Machine-learning estimates for materials that may not exist.

formula; functional; remark; n-type SBH [eV]
FePd(100)/Dy2O3(110); ML-r²SCAN+rVV10 with HSE06 band edges; "this method failed a lab check; 4f levels left out"; 1.54
P63/mmc Tm(10-11) on Pnma La2TiO5(001), fit 2; ML-r²SCAN+rVV10 with HSE06 band edges; "this method failed a lab check; 4f levels left out"; 0.56
P63/mmc Ti3Al(10-10) on Pnna GeAsSe(001); ML-r²SCAN+rVV10 with HSE06 band edges; this method failed a lab check; 1.34
Pm-3m Sr3SnO(100) on Cc Ga2Se3(010); ML-r²SCAN+rVV10 with HSE06 band edges; this method failed a lab check; 0.64